# Machine-learning estimates (not calculations)

ML-r2SCAN+rVV10 run on Bi5SnTe4 (space group I4/m) finished: spin-orbit-corrected cohesive energy E_coh = 2.34 eV per atom
ML-DFT-r2SCAN run on Ti3Pd2Zn7 (space group R-3m, No. 166) finished: spin-orbit-corrected cohesive energy E_coh = 3.05 eV per atom
ML-DFT-r2SCAN run on Al7V2In6Fe4Rh2 (space group F-43m, No. 216) finished: spin-orbit-corrected cohesive energy E_coh = 3.86 eV per atom
ML-DFT-r2SCAN run on Bi2Pt6Ge (space group P-3m1, No. 164) finished: spin-orbit-corrected cohesive energy E_coh = 4.35 eV per atom
ML-DFT-r2SCAN run on Sr2MgSn2 (space group I-4m2, No. 119) finished: spin-orbit-corrected cohesive energy E_coh = 2.91 eV per atom
ML-DFT-r2SCAN run on Ca2MgPd4Sb3 (space group P-4m2, No. 115) finished: spin-orbit-corrected cohesive energy E_coh = 3.79 eV per atom
ML-r2SCAN+rVV10 run on La12ScNb4Ga (space group P21/c, No. 14) finished: spin-orbit-corrected cohesive energy E_coh = 4.60 eV per atom
ML-DFT-r2SCAN run on Sr2YMg5Sc2Sn3 (space group P-4m2, No. 115) finished: spin-orbit-corrected cohesive energy E_coh = 2.96 eV per atom